70In$_2$O$_3$–23Ga$_2$O$_3$–7Al$_2$O$_3$ glass (mol%) by ML-DFT-r2SCAN (remark: a learned potential made the glass) → static dielectric constant 14.7
C4H10INO in P21/c by ML-DFT-HSE06 → predicted band gap 5.65 eV
SrAu$_2$SnSe$_4$ in P2$_1$ by ML-DFT-HSE06 → energy of formation -0.76 eV/atom
Sc$_3$InZr$_3$ in C2/m by ML-DFT-r2SCAN → plasma frequency 1.85 eV
corundum-type Mg$_4$Nb$_2$O$_9$, interstitial beryllium atom (Be$_{i}$) by an ML model of the study of a defect (r2SCAN, against HSE06's band edges) (remark: further charges may be stable) → defect's formation energy in mid-gap, under the growth that favours it -0.63 eV
K3Mg2PaS6 in C2/m, (001) surface by ML-DFT-r2SCAN → ionization energy 2.75 eV
CaPt in Cmcm by ML-DFT-r2SCAN (remark: without LO-TO splitting) → top optical phonon 199 cm-1
Sn$_4$Se$_3$S$_2$ in C2/m by ML-r2SCAN+rVV10 → energy of formation -0.40 eV/atom
Nb in Im$\bar{3}$m, isolated Ti solute atom by ML-DFT-r2SCAN → heat of solution from its element 0.20 eV
Si$_{0.71}$Sc$_{0.13}$Ta$_{0.1}$Sr$_{0.06}$O$_{1.15}$N$_{0.517}$ glass by ML-DFT-r2SCAN (remark: a learned potential made the glass) → formation energy -2.39 eV/atom
Zn$_{15}$Cu$_{31}$Au$_4$ in P1 by ML-DFT-r2SCAN → plasma frequency 6.33 eV
PbO$_2$ in Pbca, chlorine-on-oxygen substitution (ClO) by ML-DFT-HSE06 (remark: further charges may be stable) → transition level above valence band (+1/0) 0.87 eV
44.3Sc$_2$O$_3$–47.3SiO$_2$–8.4Ta$_2$O$_5$ glass (mol%) by ML-DFT-r2SCAN (remark: a learned potential made the glass) → predicted gap with tail states 4.11 eV
Zr$_4$LaCuAs$_2$ in Amm2 by ML-DFT-r2SCAN → bulk modulus 111 GPa
Sc$_{0.39}$Hf$_{0.35}$Al$_{0.26}$O$_{1.058}$N$_{0.411}$ glass by ML-r2SCAN with HSE06's shift (remark: a learned potential made the glass; this method failed a lab check) → predicted Tauc gap 3.90 eV
AgMgTaS$_4$ in Pna2$_1$ by ML-DFT-HSE06 → predicted band gap 2.86 eV
CuHg$_2$InS$_4$ in Pmn2$_1$, magnesium-on-copper substitution (MgCu) by ML-DFT-HSE06 (remark: further charges may be stable) → transition level above valence band (+1/0) 0.71 eV
Zr3Fe on 6H-SiC(0001) by ML-DFT-r2SCAN → interface energy 0.83 J/m²
La$_3$Ge$_2$Si$_2$ in Immm by ML-DFT-r2SCAN → shear modulus 46.3 GPa
lanthanum aluminate/PbTi$_{0.75}$Ge$_{0.25}$O$_3$ heterostructure, (001) orientation, at the in-plane lattice constant of SrTiO$_3$ by an ML model of a dielectric-dependent hybrid + spin-orbit coupling (remark: this method failed a lab check) → hole barrier from the first layer into the second -1.12 eV
Ni$_3$(BiO$_3$)$_2$ (011) in Pnnm by ML-r2SCAN+U → surface energy 0.69 J/m2
KAsF6 in R-3 by ML-DFT-r2SCAN → electronic permittivity by r2SCAN 1.94
Gd3Si5 on GaN(10-10) by ML-DFT-r2SCAN → interface energy 0.49 J/m²
(001)-oriented SrCdO₂ surface in Pnma, from the bulk band edges by ML-DFT-HSE06 → ionization energy 6.41 eV
LiFe$_3$ (100) in Pm$\bar{3}$m by ML-DFT-r2SCAN → surface energy 1.51 J/m2
ZnSe$_{0.6875}$Te$_{0.3125}$/gallium arsenide heterostructure, (110) orientation, at the in-plane lattice constant of Zn$_{0.5}$Mg$_{0.5}$Se by ML-HSE06 + spin-orbit coupling (remark: this method failed a lab check) → electron barrier from the first layer into the second -0.39 eV
MgZn7O12 in Im-3, neutral Zn vacancy, Zn-rich by ML-r2SCAN+U → defect formation energy 4.46 eV
K$_3$LiNp$_2$S$_6$ in C2/m by ML-DFT-HSE06 → electronic permittivity 4.56
MnZnGe$_2$Te$_6$Pt$_2$S (111) in C2/m by ML-RPBE → adsorption energy of H by RPBE -0.08 eV
Rb$_6$CaF$_8$ in Fm$\bar{3}$m by ML-r2SCAN, quasi-harmonic to first order → mean linear thermal expansion at 300 K by r2SCAN 28.2 10⁻⁶/K
C2/m arsenic telluride (001)/F$\bar{4}$3m gallium arsenide (110) interface by ML-r2SCAN+rVV10 (remark: this method failed a lab check) → work of separation 0.40 J/m²
Lu$_4$Pb$_2$C in I4/mmm by ML-DFT-r2SCAN → energy of formation -0.71 eV/atom